Neural-network predictions for possibly hypothetical materials (not simulated directly)

When COPSeTh4 (P2/m) is calculated with ML-r2SCAN meta-GGA, the luminous transmittance of a 10 nm thick film is 56.9 %.
When V2ScB6 (Pbam) is calculated with ML-r2SCAN meta-GGA, the luminous transmittance of a 10 nm thick film is 24.5 %.
When Au4CaGa2Sn (R-3m) is calculated with ML-r2SCAN meta-GGA, the luminous transmittance of a 10 nm thick film is 18.9 %.
When AgMg3Nb8 (P4/mmm) is calculated with ML-r2SCAN meta-GGA, the luminous transmittance of a 10 nm thick film is 19.0 %.
When Ag10Au5Mg9Zn6 (P-3m1) is calculated with ML-r2SCAN meta-GGA, the luminous transmittance of a 10 nm thick film is 28.3 %.
We ran ML-r2SCAN meta-GGA on Rh2ZrGe (Fm-3m) and found that its luminous transmittance of a 10 nm thick film is 25.7 %.
When Ta7BiP4Pb3 (P-1) is calculated with ML-r2SCAN+rVV10, the luminous transmittance of a 10 nm thick film is 23.3 %.
We ran ML-r2SCAN+U on Ag3Ni4O12Sr (Im-3) and found that its luminous transmittance of a 10 nm thick film is 53.6 %.
We ran ML-r2SCAN meta-GGA on Ni6PSn2 (P-62m) and found that its luminous transmittance of a 10 nm thick film is 24.3 %.
We ran ML-r2SCAN meta-GGA on NdMg4SbRh4Au (P4mm) and found that its luminous transmittance of a 10 nm thick film is 28.0 %.
When Mg3Pt5P2 (P4/mbm) is calculated with ML-r2SCAN meta-GGA, the luminous transmittance of a 10 nm thick film is 27.3 %.
When HfYZn17 (P63/mmc) is calculated with ML-r2SCAN meta-GGA, the luminous transmittance of a 10 nm thick film is 13.6 %.
We ran ML-r2SCAN meta-GGA on BrC2Ru5W2 (Pmmn) and found that its luminous transmittance of a 10 nm thick film is 15.7 %.
We ran ML-r2SCAN meta-GGA on Ba2CuGePd6 (C2/m) and found that its luminous transmittance of a 10 nm thick film is 24.0 %.
When Al2Pt3Sb2 (R-3m) is calculated with ML-r2SCAN meta-GGA, the luminous transmittance of a 10 nm thick film is 25.8 %.
We ran ML-r2SCAN meta-GGA on AlCo5Si2 (Pbam) and found that its luminous transmittance of a 10 nm thick film is 25.6 %.